Surrogate-model predictions

InSe (0001) (P63/mmc) on CaBr2 (010) (Pnnm); ML-predicted r2SCAN+rVV10; work of separation: 0.13 J/m²
LaRu2 (111) (Fd-3m) on LaMg (100) (Pm-3m); ML-predicted r2SCAN+rVV10; work of separation: 2.58 J/m²
Sb (0001)/B-terminated ScB2 (0001) interface; ML-predicted r2SCAN+rVV10 (remark: this method has passed no lab check, and failed one on pairs that react); work of separation: 1.44 J/m²
Ni3P (110) (I-4) on PrMg2 (110) (Fd-3m); ML-predicted r2SCAN+rVV10; work of separation: 2.79 J/m²
Mg(0001) on HfO2(210) (polar orthorhombic hafnia structure); ML-predicted r2SCAN+rVV10 (remark: this method failed a lab check: a work of adhesion's change between two substrates); work of separation: 1.15 J/m²
HgCdTe2 (001) (P-4m2) [zincblende (100)] on FeSi (100) (P213); ML-predicted r2SCAN+rVV10; work of separation: 1.42 J/m²
Sc2C (01-11) (P-3m1) on TlErS2 (0001) (R-3m); ML-predicted r2SCAN+rVV10 (remark: this method failed a lab check: work of separation); work of separation: 1.01 J/m²
P4/nmm BiOF(001) on Fm-3m CrN(100); ML-predicted r2SCAN+rVV10; work of separation: 1.04 J/m²
NbN (10-10) (P-6m2) on TiCoSb (110) (F-43m); ML-predicted r2SCAN+rVV10 (remark: this method failed a lab check: work of separation); work of separation: 1.9 J/m²
Ir (100) (Fm-3m) on PtSn (10-11) (P63/mmc); ML-predicted r2SCAN+rVV10; work of separation: 3.71 J/m²
BeSiN2 (100) (Pna21) on Te (10-10) (P3121); ML-predicted r2SCAN+rVV10; work of separation: 0.79 J/m²
SnO2 (100) (P42/mnm) on MgWO4 (010) (P2/c); ML-predicted r2SCAN+rVV10; work of separation: 0.66 J/m²
CuAl (001) (C2/m) on Rh2P (100) (Fm-3m); ML-predicted r2SCAN+rVV10; work of separation: 5.53 J/m²
Pm-3m NbIr3(111) on P21/c MoO2(10-1); ML-predicted r2SCAN+rVV10; work of separation: 2.68 J/m²
RuSb2 (101) (Pnnm) on SnO2 (100) (P42/mnm); ML-predicted r2SCAN+rVV10; work of separation: 1.08 J/m²
Fm-3m Yb(111) on Pnma Ni3B(001); ML-predicted r2SCAN+rVV10; work of separation: 3.16 J/m²